Values estimated by a neural network:

| Crystal | Space group | System | Functional | Result |
|---|---|---|---|---|
| Co10Ni3Pd30 | R-3m | (10-14) surface | an ML model of the study of adsorption in HSE06+D4 (starting from r2SCAN's structures) | adsorption energy of S by HSE06+D4 -2.01 eV |
| GaTi4Co5 | P4/mmm | (100) surface | ML-RPBE | adsorption energy of N by RPBE -2.30 eV |
| tetragonal Ho₂SnS (001) | I4₁/amd, #141 | - | an ML model of the study of adsorption in HSE06+D4 (starting from r2SCAN's structures) | adsorption energy of H by HSE06+D4 0.18 eV |
| trigonal TiSi₁₅C₁₆ (10-10) | P3m1, #156 | - | ML-r²SCAN | adsorption energy of CH3 by r2SCAN -0.45 eV |
| orthorhombic MgSc₃C₄ (021) | Cmmm, #65 | - | ML-RPBE | adsorption energy of N by RPBE -1.21 eV |
| tetragonal CaHoTl₂ (102) | P4/mmm, #123 | - | ML-RPBE | adsorption energy of CO by RPBE -0.93 eV |
| hexagonal BaHf₆In₄ (11-21) | P-6m2, #187 | - | ML-RPBE | adsorption energy of Cl by RPBE -2.59 eV |
| rhombohedral In₃Ag₄Al (01-18) | R-3m, #166 | - | ML-RPBE | adsorption energy of H by RPBE 0.25 eV |
| cubic RhSi₂ (111) | Fm-3m, #225 | - | ML-RPBE | adsorption energy of O by RPBE -0.13 eV |
| hexagonal MgNbN₂ (10-10) | P-62m, #189 | - | ML-r²SCAN | adsorption energy of H by r2SCAN -1.06 eV |
| orthorhombic Lu₅Si₄ (110) | Pnma, #62 | - | ML-RPBE | adsorption energy of H by RPBE -0.88 eV |
| hexagonal V₃Ga₂Cu₄Ge₂W₅ (10-11) | P-62m, #189 | - | ML-RPBE | adsorption energy of O by RPBE -1.49 eV |
| monoclinic VPd₂Au (001) | P2/m, #10 | - | ML-RPBE | adsorption energy of OH by RPBE 1.11 eV |
| Ho5Ge2Te2 | Cmce | (010) surface | ML-r²SCAN | adsorption energy of NH3 by r2SCAN -1.13 eV |
| orthorhombic Ba₃Zn₃Mg₂ (010) | Cmcm, #63 | - | ML-RPBE | adsorption energy of CO by RPBE -0.85 eV |
| rhombohedral Fe₂GeTe (01-15) | R3m, #160 | - | an ML model of the study of adsorption in HSE06+D4 (starting from r2SCAN's structures) | adsorption energy of F by HSE06+D4 -0.54 eV |
| tetragonal Zr₄Sc₂Ti₆Fe₃ (201) | P4/mbm, #127 | - | ML-r²SCAN | adsorption energy of N by r2SCAN -3.41 eV |
| cubic Sc₃Ag₃Sb₄ (321) | I-43d, #220 | - | an ML model of the study of adsorption in HSE06+D4 (starting from r2SCAN+rVV10's structures) | adsorption energy of O by HSE06+D4 -1.23 eV |
| Re3Al2Si4 | I4/mmm | (110) surface | an ML model of the study of adsorption in HSE06 (starting from r2SCAN's structures) | adsorption energy of CO by HSE06 -2.34 eV |
| orthorhombic BaSnSb₂S₆ (012) | Pmma, #51 | - | ML-BEEF-vdW, on RPBE's structures | adsorption energy of H by BEEF-vdW 0.21 eV |
| hexagonal Zr₂BBi (10-12) | P6₃/mmc, #194 | - | ML-RPBE | adsorption energy of H by RPBE -0.80 eV |
| monoclinic Mg₂Si₂As₃P (100) | C2, #5 | - | ML-RPBE | adsorption energy of CO by RPBE -0.36 eV |
| BaCaN | F-43m | (110) surface | ML-BEEF-vdW, on RPBE's structures | adsorption energy of H by BEEF-vdW -0.75 eV |
| orthorhombic Ta₂AlC (130) | Cmcm, #63 | - | ML-r²SCAN | adsorption energy of N by r2SCAN -2.29 eV |